Machine-learning estimates, not calculations

formula  space group  system  theory  result
sapphire (Al2O3)  -  As–Ta defect pair (As_O–Ta_Al)  ML-HSE06 hybrid DFT  pairing energy (energy released on pairing) for (As_O-Ta_Al)[1+] formed from As_O[1−] + Ta_Al[2+] 2.18 eV
monoclinic ZrO2  #14  La–Li defect pair (La_Zr–Li_i)  ML-estimated HSE06 hybrid DFT  pairing energy (energy released on pairing) for neutral pair from neutral constituents 4.67 eV
2H-WSe2  -  C–I defect pair (C_W–I_Se)  estimated HSE06 hybrid DFT  pairing energy (energy released on pairing) for EF at the VBM 0.27 eV
ZnTe  -  Y–Ni defect pair (Y_Zn–Ni_i)  ML-predicted HSE06 hybrid DFT  pairing energy (energy released on pairing) for (Y_Zn-Ni_i)[1+] formed from Y_Zn[1+] + Ni_i[0] 0.2 eV
monoclinic HfO2  P21/c  O on Hf's site next to interstitial Mn  surrogate HSE06 hybrid DFT  pairing energy (energy released on pairing) for neutral pair from neutral constituents 3.51 eV
BN  F-43m  Zr on B's site next to Zr on B's site  surrogate HSE06 hybrid DFT  pairing energy (energy released on pairing) for neutral pair from neutral constituents 1.79 eV
bixbyite In2O3  #206  Hf–Re defect pair (Hf_In–Re_In)  ML-predicted HSE06 hybrid DFT  pairing energy (energy released on pairing) for neutral pair from neutral constituents -0.17 eV
ordered Hf0.5Zr0.5O2  #7  Si–H defect pair (Si_O–H_i), ordered alloy  ML-estimated HSE06 hybrid DFT  pairing energy (energy released on pairing) for (Si_O-H_i)[3+] formed from Si_O[2+] + H_i[1+] 0.57 eV
Si  -  Au–Cl defect pair (Au_Si–Cl_i)  ML-predicted HSE06 hybrid DFT  pairing energy (energy released on pairing) for neutral pair from neutral constituents 1.64 eV
beta-Ga2O3  #12  Mo–N defect pair (Mo_Ga–N_i)  surrogate HSE06 hybrid DFT  pairing energy (energy released on pairing) for (Mo_Ga-N_i)[4+] formed from Mo_Ga[2+] + N_i[2+] -1.24 eV
GaSb  -  Cl–H defect pair (Cl_Sb–H_i)  estimated HSE06 hybrid DFT  pairing energy (energy released on pairing) for EF at the CBM 1.02 eV
C  #227  S–Sb defect pair (S_C–Sb_C)  ML-estimated HSE06 hybrid DFT  pairing energy (energy released on pairing) for (S_C-Sb_C)[3+] formed from S_C[2+] + Sb_C[1+] -3.34 eV